Properties predicted by machine learning for real and hypothetical materials (not calculations)

compound; space group; method; Fermi-level spin polarization [%]
BaAc2Mn2O7; I4/mmm; ML-r2SCAN+U; 100
cubic Na8NiP4; Fd-3m, no. 227; ML-r2SCAN; -75